Surrogate-model predictions

a hexagonal Sc5Si3 (10-10)/cubic ScPt (110) stack was studied in estimated r2SCAN+rVV10, where its work of separation equals 2.87 J m⁻².

an orthorhombic GeSe (001)/monoclinic ZnAs2 (100) stack was studied in estimated r2SCAN+rVV10, where its work of separation equals 0.43 J m⁻².

Within estimated r2SCAN+rVV10, a cuprite Cu2O (110)/cubic NbRuSb (110) stack is found to have a work of separation of 2.37 J m⁻².

Fm-3m Ag(110) on C2/m Nb2Se(001) was studied in estimated r2SCAN+rVV10, where its work of separation equals 1.23 J m⁻².